According to ML-r2SCAN, PdTa14C7S14 [R-3] has an interband part of Im ε(ω) at a photon energy of 1 eV of 18.5.